Estimated by a model fitted to DFT

* film of W(100) (Im-3m) on RbF(100) (Fm-3m): ML-estimated r²SCAN+rVV10 (remark: this method failed a lab check: work of separation) interfacial work of separation 0.66 J m-2
* film of AgAlTe2(101) (I-42d) on Ag2GeS3(110) (Cmc21): ML-estimated r²SCAN+rVV10 interfacial work of separation 0.61 J m-2
* film of CuAl2(101) (I4/mcm) on CrO2(110) (P42/mnm): ML-estimated r²SCAN+rVV10 interfacial work of separation 2.32 J m-2
* Nb-terminated NbB2(0001) (aluminium diboride type)–Ag(001) interface: ML-estimated r²SCAN+rVV10 (remark: this method has passed no lab check, and failed one on pairs that react) interfacial work of separation 3.22 J m-2
* Sr(111) on Ti2N(101) (anti-rutile structure): ML-estimated r²SCAN+rVV10 (remark: this method has passed no lab check, and failed one on pairs that react) interfacial work of separation 1.48 J m-2
* VB(111) (CrB type)–Ce(111) interface: ML-estimated r²SCAN+rVV10 (remark: this method has passed no lab check, and failed one on pairs that react) interfacial work of separation 3.33 J m-2
* film of YSe(100) (Fm-3m) on Ba3As2O8(0001) (R-3m): ML-estimated r²SCAN+rVV10 (remark: this method failed a lab check: work of separation) interfacial work of separation 0.47 J m-2
* Fddd TiSi2(010) on I4/m Ta4N5(100): ML-estimated r²SCAN+rVV10 interfacial work of separation 2.69 J m-2